junction between InxAl1−xAs (x = 0.5) and In0.1875Al0.8125As0.375Sb0.625 (substrate: InAs(001)); ML-HSE06+SOC (remark: this method failed a lab check); band offset CBM(second layer) − CBM(first layer): 0.68 eV
RbNa2GaO3 [Cmcm], O migration by the vacancy mechanism, charge: -2, path: the easiest; ML-r²SCAN on a learned potential's paths; diffusion barrier: 0.74 eV
Os (0001)–single-layer SnSe interface; ML-r²SCAN+rVV10; unrelaxed W_sep: 2.51 J m-2
SrIn2GaCu4Ni5 [C2/m, No. 12]; ML-r2SCAN; predicted band-gap energy: 0.00 eV
Yb14Zr2Be3Sn7N14O21 [P21/c]; ML-r2SCAN (remark: without LO-TO splitting); highest optical phonon frequency at Γ: 902 cm-1
Ca3BeS4 [R3m, No. 160]; ML-B3LYP; static εr: 8.0
Hf2GaGe2Te [P-42m, No. 111]; ML-r²SCAN+rVV10; shear elastic modulus: 63 GPa
Y2Ru5B4 [Fmmm, No. 69]; ML-r2SCAN; incompressibility: 202 GPa